Output of a DFT surrogate for real and hypothetical materials (not calculations)

CaMg4Zr3Tl4V6O26 (R3m, #160) / ML-r²SCAN+U / electron DOS effective mass: 5.7 mₑ
CaBeGe2As8S9 (P-1, #2) / ML-DFT-r2SCAN / electron DOS effective mass: 1.48 mₑ
AgCdCl3 (P21/m, #11) / ML-r²SCAN+rVV10 / electron DOS effective mass: 0.37 mₑ
Ca2GeF8 (C2/m, #12) / ML-DFT-r2SCAN / electron DOS effective mass: 0.76 mₑ
B19H28C8O6 (Imm2) / ML-r²SCAN+rVV10 / electron DOS effective mass: 7.4 mₑ
vanadyl arsenate (P42/mbc, #135) / ML-DFT-r2SCAN / electron DOS effective mass: 8.2 mₑ
SrUSn2S6 (R3) / ML-r²SCAN+rVV10 / electron DOS effective mass: 19.6 mₑ
C9H11NO5S (P21) / ML-DFT-r2SCAN / electron DOS effective mass: 6.0 mₑ
K4SnSiS6 (P1, #1) / ML-r²SCAN+rVV10 / electron DOS effective mass: 1.36 mₑ
dithallium selenide (Fm-3m, #225) / ML-r²SCAN+rVV10 / electron DOS effective mass: 0.54 mₑ
Mn3Ge4(N2H4)2(OH)2S8 (P-1) / ML-r²SCAN+rVV10 / electron DOS effective mass: 1.81 mₑ
Tl2AgInF6 (Fm-3m) / ML-DFT-r2SCAN / electron DOS effective mass: 0.90 mₑ
MgYAgS3 (C2/m, #12) / ML-DFT-r2SCAN / electron DOS effective mass: 0.54 mₑ
Ag2CuSO4 (P2/m, #10) / ML-r²SCAN+U / electron DOS effective mass: 3.2 mₑ
Ba5Ag2SnBi2S5 (Pba2, #32) / ML-DFT-r2SCAN / electron DOS effective mass: 0.51 mₑ
TlBiCl6 (R-3m, #166) / ML-r²SCAN+rVV10 / electron DOS effective mass: 1.37 mₑ